Estimates for ideal, clean interfaces

ML-predicted r²SCAN+rVV10 predicts that WSi-terminated W5Si3(110) with a Rh(111) overlayer (remark: this method has passed no lab check, and failed one on pairs that react) has a W_sep of 5.23 J/m². ML-predicted r²SCAN+rVV10 predicts that bct In(001)/cubic LuRh2(100) has a W_sep of 2.99 J/m².